Provenance: each value below was estimated by a machine-learned model emulating the named method, and none was calculated or measured. Some random noise has been added.

In surrogate r2SCAN, the segregation energy associated with the amorphous La2O3/Si(001) heterointerface hosting an interstitial Cr atom (remark: an idealized interface; a learned potential made the glass) is about 0.0 eV.
In surrogate r2SCAN+rVV10, the relaxed work of adhesion associated with Mo(110) deposited over 9.7e14 S atoms per square centimetre on NbB(111) (CrB structure) (remark: this method has passed no lab check, and failed one on pairs that react) is 1.7 J/m2.
With surrogate r2SCAN, the interfacial segregation energy for substitutional As on the Si site at the boundary between Si(111) and a film of IrGa (remark: an idealized interface) is -0.6 eV.
Here the work of separation for CuAu(101)/Ru-ended RuSi(111) (caesium chloride structure) with B at 3.9 atoms per nm² between film and substrate (remark: this method has passed no lab check, and failed one on pairs that react) is given by surrogate r2SCAN+rVV10 as 2.9 J/m².
Surrogate r2SCAN+rVV10 puts the relaxed separation energy per unit area for the Mg(0001)-on-β-YF3-type YF3(010) interface carrying 2/3 ML of Zr (remark: this method failed a lab check: a work of adhesion's change between two substrates) at 0.7 J/m².
For the energy of segregation (dopant at the optimal interface site minus dopant in the semiconductor) for N at an interstitial site located at the Si(001)/ZrGe boundary (remark: an idealized interface), the surrogate r2SCAN value is -2.48 eV.
Question: For vanadium at an interstitial site at the plane of contact between Lu3Si5 and Si(111) (remark: an idealized interface), what is the best-site segregation energy in surrogate r2SCAN? Answer: -1.0 eV.
The surrogate HSE06 defect-pair binding energy (all species neutral, positive for attraction) for the 1NN complex of the S_O substitutional defect with a single vanadium interstitial in Si2N2O (Cmc21) is 0.1 eV.
We consider one Al atom in place of a host Ge atom at the buried interface of RhTe2-covered Ge(110) (remark: an idealized interface), for which the surrogate r2SCAN interfacial segregation energy is about -0.27 eV.
